ML estimates:

Task: estimate the ML-r2SCAN result for the Pd_Be + Be_Pd antisite pair in BePd$_{3}$ [Pm$\bar{3}$m, No. 221] (charge: 0).
Answer: defect formation energy E$_{form}$ of a closely spaced antisite pair 0.60 eV

Task: estimate the ML-r2SCAN+rVV10 result for the AgCuPd$_{4}$Se$_{8}$ (100) surface [P4$_{2}$/nnm, No. 134].
Answer: surface formation energy 0.67 J/m2

Q: What does ML-r2SCAN+rVV10 give for double-layer CdI$_{2}$O$_{4}$ (remark: this method failed a lab check)?
A: The interlayer separation energy is 0.646 J/m2.

Task: estimate the ML-r2SCAN+rVV10 result for C$_{8}$H$_{12}$O$_{4}$S [P2$_{1}$, No. 4].
Answer: effective mass of electrons 5.4 mₑ

Task: estimate the ML-r2SCAN result for Cd$_{3}$Cu$_{8}$MnS$_{15}$Sn$_{4}$ [Pm, No. 6].
Answer: predicted band gap 0.51 eV

Task: estimate the ML-r2SCAN result for FeNiSb$_{4}$ [P2/m, No. 10].
Answer: intraband plasma frequency 3.05 eV

Task: estimate the ML-r2SCAN result for KCrP2O5S2 [C2].
Answer: static relative permittivity 6.7

Task: estimate the ML-r2SCAN result for Pt$_{2}$Y$_{3}$ [R$\bar{3}$, No. 148].
Answer: intraband plasma frequency 1.95 eV

Task: estimate the ML-r2SCAN+rVV10 result for Ag$_{3}$AuBr$_{14}$K$_{8}$ [P1, No. 1] (remark: without LO-TO splitting).
Answer: highest Γ-point phonon frequency 211 cm⁻¹

Q: What does ML-r2SCAN with hybrid band edges give for an a-Tm$_{0.9}$B$_{0.1}$O$_{1.5}$/InAlAs$_{2}$ gate stack (remark: a learned potential made the glass; this method failed a lab check; 4f levels left out)?
A: The CBO (insulator − the semiconductor) is 1.82 eV.

Q: What does ML-HSE06+D3 give for Hf$_{3}$S$_{6}$Se$_{2}$W [R3m, No. 160]?
A: The predicted band gap is 0.68 eV.

Task: estimate the ML-r2SCAN result for Cs$_{3}$F$_{8}$Ga [P6$_{3}$mc, No. 186].
Answer: predicted band gap 1.89 eV

Task: estimate the ML-r2SCAN result for the (001) surface of NiV8NbGa26AlO5 [Amm2].
Answer: surface formation energy 0.78 J/m2

Task: estimate the ML-r2SCAN result for SrEr2ZnO5 [Pnma].
Answer: hole effective mass m$_{h}$* 1.11 mₑ

Q: What does ML-r2SCAN give for Hf2AlZn4Ge [Cm]?
A: The compression modulus is 118 GPa.

Task: estimate the ML-r2SCAN+U result for F$_{6}$FeK$_{2}$Li [Fm$\bar{3}$m, No. 225].
Answer: hole effective mass m$_{h}$* 5.9 mₑ